Please note that all values here are machine-learned estimates of the indicated method's results, not actual calculations or measurements. Some random noise has been added.

The short answer is that the ML-HSE06 association energy (neutral pair from neutral constituents, positive if bound) for Y on Si's site next to interstitial Cu in diamond cubic Si (Fd-3m) is 2.4 eV.
Based on ML-HSE06, the binding energy of the complex (positive if bound) for neutral pair from neutral constituents for the cadmium-cobalt pair (Cd<sub>Ge</sub>–Co<sub>Ge</sub>) in zinc-blende Si<sub>0.5</sub>Ge<sub>0.5</sub> (an ordered alloy) is estimated at 0.3 eV.
ML-HSE06 predicts the complex binding energy (positive = bound) for neutral pair from neutral constituents for the Cd-In pair (CdSi–InSi) in zinc-blende Si0.5Ge0.5 (F-43m, an ordered alloy) to be about 0.3 eV.
Evaluating the binding energy (neutral pair from neutral constituents, positive if bound) for the (Hf_i + B_i) complex in diamond cubic Si (Fd-3m) with ML-HSE06 gives 1.7 eV.
Checked the ML-HSE06 complex binding energy (neutral pair from neutral constituents, positive = bound) for the nitrogen interstitial neighboring the copper interstitial in diamond cubic silicon (#227) and got 1.6 eV.
